# Estimates from a network trained on simulations for possibly hypothetical materials

defect chalcopyrite ZnAl₂Te₄ was studied in ML-G0W0 with spin-orbit coupling, where its estimated band gap Eg equals 2.6 eV.
YAu₃O₆ (space group I4₁/a, No. 88) was studied in ML-HSE06, where its estimated band gap Eg equals 3.1 eV.
Within ML-HSE06, BaCa2ZrMnFeSi2O12 (space group Cc) is found to have an estimated band gap Eg of 2.9 eV.
Within ML-HSE06, SbSF (space group P3m1) is found to have an estimated band gap Eg of 1.9 eV.
Ba₂Sr₂Pb₂TiTeO₁₂ (space group R3̄m, No. 166) was studied in ML-DD-r2SCANH with spin-orbit coupling, where its estimated band gap Eg equals 3.2 eV.
O (space group P2/c, No. 13) was studied in ML-HSE06, where its estimated band gap Eg equals 4.4 eV.
Within ML-HSE06, LaTcO₄Cl (space group C2/m, No. 12) is found to have an estimated band gap Eg of 1.7 eV.
Within ML-HSE06, RbRhTe₂ (space group P6₃/mmc, No. 194) is found to have an estimated band gap Eg of 1.1 eV.